Values estimated by a neural network:

ML-r2SCAN run on Mg2Ge3O8 (space group P4332, cubic), (2 1 0)-oriented surface, from the bulk band edges finished: VBM depth below vacuum = 7.9 eV
ML-HSE06 run on PtInF6 (space group C2/m), (20-3) surface, from the bulk band edges finished: VBM depth below vacuum = 8.9 eV